Within ML-r²SCAN+rVV10, NaS7W3 (space group P1, no. 1) (temperature: 300) is found to have a mean lattice thermal conductivity with one isotope of each element at 300 K by the Boltzmann equation in r2SCAN of 5.0 W/(m K).
Within ML-DFT-r2SCAN, Cd2Te3Zn (space group Ama2, no. 40) (temperature: 300) is found to have a mean lattice thermal conductivity with one isotope of each element at 300 K by the Boltzmann equation in r2SCAN of 4.0 W/(m K).
Within ML-r²SCAN+rVV10, Be2SnTe3 (space group R3m, no. 160) (temperature: 300) is found to have a mean lattice thermal conductivity with one isotope of each element at 300 K by the Boltzmann equation in r2SCAN of 5.5 W/(m K).
Within ML-DFT-r2SCAN, Ca2Ga2Te5 (space group Pbca) is found to have a mean lattice thermal conductivity with one isotope of each element at 300 K by the Boltzmann equation in r2SCAN of 0.63 W/(m K).
AcCsO4Si (space group P212121, no. 19) (temperature: 300 K) was studied in ML-DFT-r2SCAN, where its isotopically pure lattice thermal conductivity equals 1.31 W/(m K).
AsCsMn (space group P4/nmm, no. 129) (temperature: 300 K) was studied in ML-r²SCAN+rVV10, where its isotopically pure lattice thermal conductivity equals 3.3 W/(m K).
Within ML-DFT-r2SCAN, Pt5S6Tl2 (space group P21/c, no. 14) is found to have a mean lattice thermal conductivity with one isotope of each element at 300 K by the Boltzmann equation in r2SCAN of 2.01 W/(m K).
Within ML-r²SCAN+rVV10, Se2SmTl (space group R-3m, no. 166) (temperature: 300 K) is found to have an isotopically pure lattice thermal conductivity of 1.52 W/(m K).